Approximate values from a learned model for known or invented materials.

When tetragonal Sr2Sc4Mn2FeAg in No. 99 is calculated with ML-DFT-r2SCAN, the ε_2 at 633 nm is 13.3.
When orthorhombic ThZr15Sc21Ga2Ni3 in No. 26 is calculated with ML-DFT-r2SCAN, the density of states at the Fermi level is 1.05 per eV per atom.